Estimates for ideal, clean interfaces

{"compound": "tetragonal titanium trialuminide (112)/rhombohedral arsenic(0001) interface", "method": "ML-predicted r2SCAN+rVV10", "ideal work of separation (W_sep) [J m-2]": 1.01}
{"compound": "Cmcm FeAl6(100) on P63/mmc WSe2(0001)", "method": "ML-predicted r2SCAN+rVV10", "remark": "this method failed a lab check: work of separation", "ideal work of separation (W_sep) [J m-2]": 0.52}
{"compound": "Fm-3m ThGe(100) on F-43m CdS(110)", "method": "ML-predicted r2SCAN+rVV10", "remark": "this method failed a lab check: work of separation", "ideal work of separation (W_sep) [J m-2]": 1.01}
{"compound": "hexagonal tungsten diboride (0001)/hexagonal PtSn(101̄0) interface", "method": "ML-predicted r2SCAN+rVV10", "ideal work of separation (W_sep) [J m-2]": 3.19}
{"compound": "cubic YMg(110)/M'-GdTaO₄(001) interface", "method": "ML-predicted r2SCAN+rVV10", "remark": "this method failed a lab check: work of separation", "ideal work of separation (W_sep) [J m-2]": 1.6}
{"compound": "P63/mmc Mg(10-11) on Pnma SrNbO3(010)", "method": "ML-predicted r2SCAN+rVV10", "ideal work of separation (W_sep) [J m-2]": 1.17}
{"compound": "cubic SrTl(110)/rhombohedral bismuth(011̄2) interface", "method": "ML-predicted r2SCAN+rVV10", "ideal work of separation (W_sep) [J m-2]": 1.17}
{"compound": "cubic LuMg(111)/orthorhombic ruthenium diboride (100) interface", "method": "ML-predicted r2SCAN+rVV10", "ideal work of separation (W_sep) [J m-2]": 3.76}
{"compound": "Fm-3m Ir(100) on F-43m AlAs(100)", "method": "ML-predicted r2SCAN+rVV10", "remark": "this method failed a lab check: work of separation", "ideal work of separation (W_sep) [J m-2]": 3.76}
{"compound": "cubic barium stannate (110)/cubic rubidium germanium iodide (110) interface", "method": "ML-predicted r2SCAN+rVV10", "ideal work of separation (W_sep) [J m-2]": 0.42}
{"compound": "zinc-blende aluminum antimonide (111)B/hexagonal silicon nitride (101̄0) interface", "method": "ML-predicted r2SCAN+rVV10", "ideal work of separation (W_sep) [J m-2]": 2.05}
{"compound": "Pm-3m ScRh3(111) on P-3m1 ZrS2(0001)", "method": "ML-predicted r2SCAN+rVV10", "remark": "this method failed a lab check: work of separation", "ideal work of separation (W_sep) [J m-2]": 1.79}
{"compound": "hexagonal tantalum diboride (101̄2)/rock-salt neodymium monotelluride (100) interface", "method": "ML-predicted r2SCAN+rVV10", "ideal work of separation (W_sep) [J m-2]": 2.17}
{"compound": "monoclinic tantalum ditelluride (201̄)/hcp erbium(0001) interface", "method": "ML-predicted r2SCAN+rVV10", "ideal work of separation (W_sep) [J m-2]": 2.2}
{"compound": "Ni(111) on MoO2(−101) (tugarinovite structure)", "method": "ML-predicted r2SCAN+rVV10", "remark": "this method has passed no lab check, and failed one on pairs that react", "separation work [J m-2]": 1.81}
{"compound": "P6/mmm TaB2(0001) on P2/c InNbO4(010)", "method": "ML-predicted r2SCAN+rVV10", "remark": "this method failed a lab check: work of separation", "ideal work of separation (W_sep) [J m-2]": 2.73}